Formula & Space group & Functional & Maximum piezoelectric strain constant in shear [pC/N] \\
\hline
monoclinic MnSe$_2$S$_6$ & C2 & ML-r2SCAN+rVV10 and r2SCAN & 14.8 \\
orthorhombic Y$_3$MoO$_7$ & Aem2 & ML-r2SCAN+U and HSE06 & 11.5 \\